Machine-learning estimates, not calculations

Compound; Theory; Remark; Result
Fm-3m ScS(100) on R-3 SbI3(10-11); surrogate r²SCAN+rVV10; this method failed a lab check: work of separation; ideal work of separation (W_sep) 0.76 J/m2
Fm-3m Rh(100)/P-62m Pd2Ge(10-10); surrogate r²SCAN+rVV10; -; ideal work of separation (W_sep) 4.02 J/m2
P21/m HfS3(001)/Fm-3m TbN(100); surrogate r²SCAN+rVV10; -; ideal work of separation (W_sep) 0.86 J/m2
P63/mmc Ti2AlN(10-10)/C2/m NbAs2(10-1); surrogate r²SCAN+rVV10; -; ideal work of separation (W_sep) 1.55 J/m2
P63/mmc RhTe(10-10)/Fm-3m NaBr(110); surrogate r²SCAN+rVV10; this method failed a lab check: work of separation; ideal work of separation (W_sep) 0.38 J/m2
P63mc Ru7B3(10-10)/P-3m1 PtSe2(0001); surrogate r²SCAN+rVV10; -; ideal work of separation (W_sep) 1.73 J/m2
Fd-3m ZrW2(110)/Fm-3m DyH2(110); surrogate r²SCAN+rVV10; -; ideal work of separation (W_sep) 3.03 J/m2
Ir(001) on NiSi(011) (MnP type); surrogate r²SCAN+rVV10; this method has passed no lab check, and failed one on pairs that react; separation work 4.81 J/m2
Al(111) on CaTiO3(001) (orthorhombic perovskite type); surrogate r²SCAN+rVV10; this method failed a lab check: a work of adhesion's change between two substrates; separation work 1.12 J/m2
Pm-3m NbIr3(100)/Pm-3m ScPd3(110); surrogate r²SCAN+rVV10; -; ideal work of separation (W_sep) 4.2 J/m2
I4/mmm ZrAl3(001)/I4/mmm Ba2ZrS4(001); surrogate r²SCAN+rVV10; this method failed a lab check: work of separation; ideal work of separation (W_sep) 0.81 J/m2
Cu(001) on W2C(101) (ζ-Fe2N type); surrogate r²SCAN+rVV10; this method has passed no lab check, and failed one on pairs that react; separation work 3.43 J/m2
Sn(100) on C-ended Ti3AlC(001) (antiperovskite structure); surrogate r²SCAN+rVV10; this method has passed no lab check, and failed one on pairs that react; separation work 2.14 J/m2
F-43m SiGe(110) on R-3m SnSb2Te4(0001); surrogate r²SCAN+rVV10; -; ideal work of separation (W_sep) 0.61 J/m2
Im-3m Nb(100)/P6/mmm CoSn(20-21); surrogate r²SCAN+rVV10; -; ideal work of separation (W_sep) 3.42 J/m2
P42/n Hf3Ge(100) on Fd-3m La2Sn2O7(100); surrogate r²SCAN+rVV10; this method failed a lab check: work of separation; ideal work of separation (W_sep) 3.24 J/m2
R-3m CaCN2(01-12) on R-3m CuGaO2(01-12); surrogate r²SCAN+rVV10; -; ideal work of separation (W_sep) 0.76 J/m2
P63/mmc Ru(10-10)/Fm-3m CaSe(100); surrogate r²SCAN+rVV10; this method failed a lab check: work of separation; ideal work of separation (W_sep) 1.98 J/m2
In(101) on Si3N4(10−10) (β-silicon nitride structure); surrogate r²SCAN+rVV10; this method failed its lab check; separation work 1.01 J/m2
P-6m2 LiPd(0001)/Pmmn Cu3Al(100); surrogate r²SCAN+rVV10; -; ideal work of separation (W_sep) 3.18 J/m2
Cc Cu2GeS3(010)/Cmcm Gd3NbO7(100); surrogate r²SCAN+rVV10; -; ideal work of separation (W_sep) 1.21 J/m2
P42/mnm MgSb2O6(001) on P-3m1 MgBr2(0001); surrogate r²SCAN+rVV10; -; ideal work of separation (W_sep) 0.27 J/m2
K(110) on Ta-terminated TaN(10−12) (tungsten carbide structure); surrogate r²SCAN+rVV10; this method has passed no lab check, and failed one on pairs that react; separation work 1.16 J/m2
P4/mmm FePt(001)/Fm-3m Al(110); surrogate r²SCAN+rVV10; -; ideal work of separation (W_sep) 4.87 J/m2